Estimates from a network trained on simulations for known or invented materials:

Q: What does ML-r2SCAN+rVV10 give for (N6H4O2)(N6Br2F4) [P-1]?
A: The valence-band hole effective mass is 7.0 m0.

Task: estimate the ML-r2SCAN+rVV10 result for cubic Xe(110) on top of orthorhombic RuSb2(010) (remark: this method failed a lab check).
Answer: W_sep 0.16 J/m²

Q: What does ML-r2SCAN give for Ti2Nb3Cr [R-3m, rhombohedral]?
A: The K0 is 141 GPa.

Q: What does ML-r2SCAN+rVV10 with HSE06 band edges give for cubic BAs(110)/tetragonal PdSe(001)?
A: The VBO (BAs relative to PdSe) is 0.29 eV.

Q: What does ML-r2SCAN give for the Fe2Tc2CuPd7(101) surface [C2, monoclinic]?
A: The surface energy σ is 1.85 J/m².

Task: estimate the ML-r2SCAN+rVV10 result for a-Sb17Te49Se34 (remark: a learned potential made the glass).
Answer: per-atom formation energy 0.01 eV/atom

Q: What does ML-r2SCAN give for Nd12Zn8CoRu3 [I4_1/amd, tetragonal]?
A: The Drude plasma frequency is 1.94 eV.

Task: estimate the ML-r2SCAN+rVV10 result for a-TiON0.667 (remark: a learned potential made the glass).
Answer: Young modulus 159 GPa

Task: estimate the ML-r2SCAN+rVV10 result for the (10-3) surface of AgCuZrSe3 [P21/m] (from the bulk band edges).
Answer: E_vac − E_VBM 5.18 eV

Task: estimate the ML-r2SCAN+rVV10 result for Y3Au2 [R-3, rhombohedral].
Answer: rigidity modulus 15.9 GPa

Task: estimate the ML-r2SCAN+rVV10 result for C6H5ClN2O [P2_1/c, monoclinic].
Answer: electron band mass 5.3 m0

Q: What does ML-r2SCAN+rVV10 give for amorphous Ta39La39Hf22 oxide (remark: a learned potential made the glass)?
A: The Young modulus is 96 GPa.